Surrogate-model predictions

[ML-predicted HSE06] monoclinic HfO2, first-neighbour pair formed by Li at an interstitial site and one W atom in place of a host Hf atom (remark: shallow levels aren't counted): E(+3/+2) − E_VBM = 2.63 eV
[surrogate HSE06] rutile SnO2, Mo on Sn's site next to Zr on Sn's site (remark: shallow levels aren't counted): E(+2/+1) − E_VBM = 2.06 eV
[ML-estimated HSE06] HfZrO4 in Pc, Li interstitial beside an Y_Zr substitution, an ordered alloy (remark: shallow levels aren't counted): location of ε(+1/0) above the valence band edge = 0.47 eV
[ML-predicted HSE06] 4H-SiC, P_C-Co_i complex (remark: shallow levels aren't counted): location of ε(+3/+2) above the valence band edge = 0.04 eV
[ML-predicted HSE06] β-Ga2O3 in C2/m, Fe at a site normally held by Ga adjacent to substitutional Te on the O site (remark: shallow levels aren't counted): transition level for +2/+1 relative to the VBM = 1.61 eV
[ML-HSE06] hafnon, HfSiO4, complex of substitutional Ge on the Si sublattice and Nb replacing a Si atom (remark: shallow levels aren't counted): -2/-3 ionization level above the VBM = 6.23 eV
[surrogate HSE06] monoclinic ZrO2 in P21/c, complex of Cl substituting for O and a Ni atom at an interstitial site (remark: shallow levels aren't counted): transition level above valence band (+2/+1) = 2.92 eV
[surrogate HSE06] hexagonal BN, Ga on N's site next to Sc on B's site (remark: shallow levels aren't counted): transition level above valence band (+2/+1) = 1.52 eV
[ML-HSE06] cubic In2O3, Sn at a site normally held by In in the first coordination shell of Re on the In sublattice (remark: shallow levels aren't counted): ε(+4/+3) − E_V = 1.59 eV
[ML-estimated HSE06] anatase (TiO2), Ga on O's site next to Mn on Ti's site (remark: shallow levels aren't counted): position of the -1/-2 level above the VBM = 3.22 eV
[estimated HSE06] α-Al2O3, Ga_Al-Sn_Al complex (remark: shallow levels aren't counted): ε(+1/-1) − E_V = 5.77 eV
[surrogate HSE06] wurtzite GaN in P63mc, Sn at a site normally held by Ga and one Be atom in an interstitial position on neighbouring sites (remark: shallow levels aren't counted): ε(+3/+1) referenced to the valence band edge = 2.64 eV
[ML-estimated HSE06] Si2N2O in Cmc21, boron on the silicon site paired with oxygen replacing a nitrogen atom (remark: shallow levels aren't counted): thermodynamic 0/-2 level above the valence band = 6 eV
[ML-predicted HSE06] wurtzite BeO, silver at a beryllium site next to a Ca_Be substitution (remark: shallow levels aren't counted): thermodynamic charge transition level (-1/-3) from the valence band = 9.16 eV
[surrogate HSE06] beta-Si3N4 in P63/m, Ta occupying one Si site immediately neighbouring Nb substituting for Si (remark: shallow levels aren't counted): +1/0 thermodynamic level (from VBM) = 3.18 eV
[ML-estimated HSE06] bixbyite Sc2O3, Li_Sc-V_O pair (remark: shallow levels aren't counted): transition level above valence band (+2/0) = 0.74 eV